These calculated values have been blurred a little, so none is exact.

Turning to an Y–C defect pair (YAl–CAl) in alpha-Al2O3 (#167) (remark: C_Al–Y_Al(-3) can rearrange into a lower defect; C_Al–Y_Al(-3) is lower with its parts further apart; C_Al–Y_Al(-3) has rearranged away from the named sites; C_Al–Y_Al(-4) has rearranged away from the named sites; the host may rearrange around C_Al–Y_Al(-4)), the approximate HSE06 hybrid DFT charge-state transition level (-4/-3) referenced to the VBM amounts to about 6.0 eV.
For a Fe–Be defect pair (FeGa–BeGa) in wurtzite GaN (#186), the approximate r2SCAN meta-GGA charge-state transition level (-2/-1) referenced to the VBM is 3.39 eV.
According to approximate HSE06 hybrid DFT, the charge-state transition level (-4/-3) referenced to the VBM for a vacancy–Nb defect pair (VZr–NbZr) in m-ZrO2 equals about 4.1 eV.
The approximate HSE06 hybrid DFT prediction for the charge-state transition level (+1/+5) referenced to the VBM of a Si–Ga defect pair (SiC–GaSi) in 4H-SiC (remark: Ga_Si–Si_C(+5) can rearrange into a lower defect; Ga_Si–Si_C(+5) may not be converged; Ga_Si–Si_C(+1) can rearrange into a lower defect; Ga_Si–Si_C can rearrange into a lower defect) is about -0.1 eV.
The approximate HSE06 hybrid DFT data give the charge-state transition level (0/+1) referenced to the VBM for a Zn–Sb defect pair (ZnSn–SbSn) in rutile SnO2 as 0.35 eV.
If you need the charge-state transition level (-3/-2) referenced to the VBM for a vacancy–Nb defect pair (VSn–NbSn) in rutile SnO2 (remark: Nb_Sn–v_Sn can rearrange into a lower defect), approximate r2SCAN meta-GGA gives about 1.69 eV.
If you need the charge-state transition level (-1/0) referenced to the VBM for a vacancy–Li defect pair (VBe–LiBe) in wurtzite BeO (remark: Li_Be–v_Be can rearrange into a lower defect), approximate r2SCAN meta-GGA gives about 1.01 eV.
With exchange and correlation described by approximate r2SCAN meta-GGA, the charge-state transition level (0/+1) referenced to the VBM for a Mn–Al defect pair (MnGa–AlGa) in wurtzite GaN (#186) is 0.68 eV.
Our approximate HSE06 hybrid DFT estimate of the charge-state transition level (-3/-2) referenced to the VBM for a Zn–Ga defect pair (ZnSn–GaSn) in rutile SnO2 (#136) is about 2.4 eV.
For reference, the approximate PBE0 charge-state transition level (+1/+2) referenced to the VBM for a Hf–F defect pair (HfAl–FO) in rhombohedral AlLaO3 (#167) is 5.68 eV.
For the charge-state transition level (+2/+3) referenced to the VBM for a N vacancy (VN) in zinc blende BN (remark: v_N can rearrange into a lower defect), the approximate HSE06 hybrid DFT value is 1.2 eV.
